Estimated by a model fitted to DFT

compound; space group; case; functional; remark; result
2H-WS2; -; germanium at the tungsten position neighboring cadmium at the tungsten position; ML-estimated DFT-HSE06; shallow levels aren't counted; charge-state transition level (0/-) under the CBM 1.19 eV
GaSb; F-43m; N migration by the interstitial mechanism, zinc-blende, charge +1; estimated DFT-r2SCAN; -; migration barrier 0.75 eV
GaN; -; indium at the gallium position neighboring hafnium at the gallium position; estimated DFT-HSE06; -; pairing energy (neutral pair from neutral constituents, positive if bound) 0.02 eV
baddeleyite-type HfO2; -; chromium in an interstitial position neighboring sulfur at the oxygen position; surrogate DFT-HSE06; shallow levels aren't counted; charge-state transition level (+/0) referenced to the VBM 3.65 eV
cuprite Cu2O; -; diffusion of interstitial chromium, q = +3; ML-predicted DFT-r2SCAN; -; migration barrier 0.76 eV
CaF2; Fm-3m; Mg on Ca's site next to Na on Ca's site; ML-predicted DFT-HSE06; shallow levels aren't counted; charge-state transition level (0/-) referenced to the VBM 1.46 eV
β-Si3N4; -; lithium in an interstitial position neighboring antisite silicon on the nitrogen sublattice; surrogate DFT-HSE06; -; pairing energy (neutral pair from neutral constituents, positive if bound) 3.48 eV
C-type Sc2O3; -; vanadium in an interstitial position neighboring the oxygen vacancy; ML-estimated DFT-HSE06; shallow levels aren't counted; charge-state transition level (5+/4+) referenced to the VBM 1.84 eV
h-BN; P63/mmc; Zr on B's site next to a vacancy of N; ML-predicted DFT-HSE06; shallow levels aren't counted; charge-state transition level (+/0) referenced to the VBM 2.43 eV
tetragonal ZrO2; -; diffusion of interstitial palladium, q = 0; surrogate DFT-r2SCAN; -; migration barrier 1.41 eV
sphalerite (ZnS); -; iodine at the sulfur position neighboring calcium at the zinc position; ML-estimated DFT-HSE06; shallow levels aren't counted; charge-state transition level (+/-) referenced to the VBM 3.19 eV
sinoite (Si2N2O); -; zirconium at the silicon position neighboring selenium at the oxygen position; ML-predicted DFT-HSE06; -; pairing energy (Se_O^{×} + Zr_Si′ → (Se_O-Zr_Si)′, positive if bound) 0.71 eV